# Values estimated by a neural network for real and hypothetical materials

| crystal | space group | case | method | remark | result |
|---|---|---|---|---|---|
| Ni6Pb2P | P-62m | - | ML-r²SCAN | - | plasma energy ħω_p 3.4 eV |
| GaAl3Sb4 | P-43m | Si on Al's site | ML-DD-RSH-CAM | further charges may be stable | E(+/0) - E_VBM 1.2 eV |
| B0.7Dy0.3O1.5/Si | - | - | ML-r²SCAN with hybrid band edges | a learned potential made the glass; this method failed a lab check; 4f levels left out | conduction band offset (B0.7Dy0.3O1.5 relative to Si) 2.6 eV |
| Sc2PtRh5B2(101) slab | P4/mbm | - | ML-r²SCAN | - | surface energy γ 2.3 J/m^2 |
| B13H9SeO3 | P-1 | - | ML-r²SCAN+rVV10 | - | CBM effective mass 6 m_e |
| CaLaNi4 | F-43m | - | ML-r²SCAN | - | formation energy from the elements -0.2 eV per atom |
| Y2GeTe | R-3m | - | ML-r²SCAN+rVV10 | - | formation energy from the elements -1.4 eV per atom |
| KSr2LaF8 | P-1 | - | ML-r²SCAN | - | valence-band hole effective mass 11 m_e |
| amorphous Sn49C40Ge11 oxide | - | - | ML-r²SCAN | a learned potential made the glass | total dielectric constant (electronic + ionic) 10 |
| ordered Si1.5Sn1.5Te2Se2 | R-3m | - | ML-r²SCAN+rVV10 | - | bulk modulus B0 29 GPa |
| Cr9Rh6O25 | Pc | - | ML-r²SCAN+U | - | modulus of rigidity (G) 109 GPa |
| Zn(0001) on top of LiF(001) (rock salt structure) | - | - | ML-r²SCAN+rVV10 with HSE06 band edges | - | electron barrier height 5.9 eV |
| Mg4Sc3Ag2Pt3 | Fm-3m | - | ML-r²SCAN | - | plasma energy ħω_p 4.0 eV |
| InxAl1−xAs (x = 0.4375)/In0.75Al0.25As0.125Sb0.875 heterojunction, coherently strained to (110)-oriented GaSb | - | - | ML-HSE06 + SOC | this method failed a lab check | conduction band offset Ec(In0.75Al0.25As0.125Sb0.875) − Ec(In0.4375Al0.5625As) 0.5 eV |
| amorphous As94Ti6 oxynitride with 16% N | - | - | ML-r²SCAN | a learned potential made the glass | energy of formation per atom -1.6 eV per atom |
| RbLaS2(10-14) [R-3m]/Si(110) [Fd-3m] heterostructure, coincidence cell 2 | - | - | ML-r²SCAN+rVV10 with HSE06 band edges | - | valence band offset Ev(RbLaS2) − Ev(Si) -1.9 eV |